Machine-learning estimates, not calculations

surrogate r²SCAN+rVV10 run on Rh2P(111) [Fm-3m] deposited on InSb(100) [F-43m] (remark: this method failed a lab check: work of separation) finished: work of separation per unit area = 1.57 J/m²
surrogate r²SCAN+rVV10 run on Pm-3m RuAl(110) on Fd-3m ZnGa2O4(110) (remark: this method failed a lab check: work of separation) finished: work of separation per unit area = 1.75 J/m²
surrogate r²SCAN+rVV10 run on Cmcm CaTi2O4(001) on Fm-3m NdSb(100) finished: work of separation per unit area = 1.11 J/m²
surrogate r²SCAN+rVV10 run on Ru(10-10) [P63/mmc] deposited on GaN(110) [F-43m] (remark: this method failed a lab check: work of separation) finished: work of separation per unit area = 2.75 J/m²
surrogate r²SCAN+rVV10 run on BaAg5(0001) [P6/mmm] deposited on Ag(110) [Fm-3m] finished: work of separation per unit area = 1.91 J/m²
surrogate r²SCAN+rVV10 run on Zr3Ge(100) [P42/n] deposited on Co(100) [Fm-3m] finished: work of separation per unit area = 3.88 J/m²
surrogate r²SCAN+rVV10 run on F-43m BP(110) on P-43m Cu3NbS4(110) finished: work of separation per unit area = 1.07 J/m²
surrogate r²SCAN+rVV10 run on Fm-3m ScS(100) on R-3 SbI3(10-11) (remark: this method failed a lab check: work of separation) finished: work of separation per unit area = 0.76 J/m²
surrogate r²SCAN+rVV10 run on Zr2Si(001) [I4/mcm] deposited on Ti9Se2(010) [Pbam] finished: work of separation per unit area = 3.13 J/m²
surrogate r²SCAN+rVV10 run on Cr(111) [Im-3m] deposited on NbO(100) [Pm-3m] finished: work of separation per unit area = 3.62 J/m²
surrogate r²SCAN+rVV10 run on ErSb(100) [Fm-3m] deposited on MoTe2(0001) [P63/mmc] (remark: this method failed a lab check: work of separation) finished: work of separation per unit area = 0.45 J/m²
surrogate r²SCAN+rVV10 run on Zr(10-10) [P63/mmc] deposited on Rh(100) [Fm-3m] finished: work of separation per unit area = 5.9 J/m²
surrogate r²SCAN+rVV10 run on Rh(100) [Fm-3m] deposited on MgTe2(100) [Pa-3] (remark: this method failed a lab check: work of separation) finished: work of separation per unit area = 2.36 J/m²
surrogate r²SCAN+rVV10 run on BaO(100) [Fm-3m] deposited on AlInN2(100) [Pmc21] [wurtzite (11-20)] finished: work of separation per unit area = 2.13 J/m²
surrogate r²SCAN+rVV10 run on Ni3Se2(01-12) [R32] deposited on WSi2(001) [I4/mmm] finished: work of separation per unit area = 1.21 J/m²
surrogate r²SCAN+rVV10 run on NbRh3(111) [Pm-3m] deposited on Li2O(111) [Fm-3m] (remark: this method failed a lab check: work of separation) finished: work of separation per unit area = 1.21 J/m²
surrogate r²SCAN+rVV10 run on Fm-3m Pt(110) on P-6m2 LiPd(10-10) finished: work of separation per unit area = 3.92 J/m²
surrogate r²SCAN+rVV10 run on HoRh(100) [Pm-3m] deposited on In2Si2O7(110) [C2/m] (remark: this method failed a lab check: work of separation) finished: work of separation per unit area = 3.14 J/m²
surrogate r²SCAN+rVV10 run on MoP2(010) [Cmc21] deposited on Tl(10-10) [P63/mmc] finished: work of separation per unit area = 1.09 J/m²
surrogate r²SCAN+rVV10 run on Nb3Te(110) [Pm-3n] deposited on ZrMo2(110) [Fd-3m] finished: work of separation per unit area = 6.26 J/m²
surrogate r²SCAN+rVV10 run on Ta2C(01-11) [P-3m1] deposited on CaMgC2O6(21-34) [R-3] (remark: this method failed a lab check: work of separation) finished: work of separation per unit area = 1.09 J/m²
surrogate r²SCAN+rVV10 run on Fm-3m VH2(111) on I4/mmm Pa(101) finished: work of separation per unit area = 2.7 J/m²
surrogate r²SCAN+rVV10 run on PdSb2(111) [Pa-3] deposited on Pd(111) [Fm-3m] finished: work of separation per unit area = 2.9 J/m²
surrogate r²SCAN+rVV10 run on RbF(100) [Fm-3m] deposited on Cu3NbSe4(100) [P-43m] finished: work of separation per unit area = 0.59 J/m²